Q: What does ML-r²SCAN give for a Fe₄BBi₂(211) slab in I4/mcm, no. 140?
A: The r2SCAN Ead(CO) is -1.4 eV.

Task: estimate the ML-r²SCAN result for a PdAu₂Bi₄(100) slab in C2/m, no. 12.
Answer: N adsorption energy (r2SCAN) 1.9 eV

Task: estimate the ML-RPBE result for a Rh₃Sn(112̄0) slab in P6₃/mmc, no. 194.
Answer: DFT-RPBE adsorption energy E_ads of N 0.2 eV

Q: What does an ML model of the study of adsorption in HSE06 (starting from r²SCAN's structures) give for the (111) surface of HoOs2B2 in Fddd?
A: The hybrid-DFT (HSE06) adsorption energy for *Cl is -2.4 eV.

Q: What does ML-r²SCAN give for a Li₄Cr₁₂Ni₂Ge₃(101) slab in P4mm, no. 99?
A: The H adsorption energy (r2SCAN) is -0.9 eV.

Task: estimate the ML model of the study of adsorption in HSE06+D4 (starting from r²SCAN's structures) result for a ScRuPtSn(101) slab in I4̄m2, no. 119.
Answer: ΔE_S* (HSE06+D4) -2.4 eV

Q: What does ML-RPBE give for a Sr₃PdSi₄(010) slab in Amm2, no. 38?
A: The DFT-RPBE adsorption energy E_ads of N is -0.3 eV.

Q: What does ML-r²SCAN give for a HgTc₂O₈(112̄0) slab in P3̄, no. 147?
A: The H adsorption energy (r2SCAN) is -0.4 eV.

Q: What does ML-RPBE give for the (11-20) surface of La5CuRh5 in P6/m?
A: The DFT-RPBE adsorption energy E_ads of N is -0.7 eV.

Q: What does ML-r²SCAN give for a TaB₂(101̄1) slab in P6/mmm, no. 191?
A: The N adsorption energy (r2SCAN) is -1.0 eV.

Task: estimate the ML-RPBE result for an Al₂VB₂(112) slab in Immm, no. 71.
Answer: DFT-RPBE adsorption energy E_ads of C 1.8 eV

Task: estimate the ML-RPBE result for a TbCr₆Ge₆(0001) slab in P6/mmm, no. 191.
Answer: DFT-RPBE adsorption energy E_ads of N -1.2 eV